Estimated by a model fitted to DFT

Within ML-estimated r2SCAN+rVV10, Pm-3m Ni3Si(111) on F-43m InP(111)B (remark: this method failed a lab check: work of separation) is found to have an ideal work of separation (W_sep) of 2.33 J/m².
Within ML-estimated r2SCAN+rVV10, the CaS(100)/Na2Se(111) interface is found to have an ideal work of separation (W_sep) of 0.49 J/m².
the FeB(210)/PrH2(110) interface was studied in ML-estimated r2SCAN+rVV10, where its ideal work of separation (W_sep) equals 2.02 J/m².
Fm-3m Ca(110) on Fm-3m Pd(110) was studied in ML-estimated r2SCAN+rVV10, where its ideal work of separation (W_sep) equals 3.74 J/m².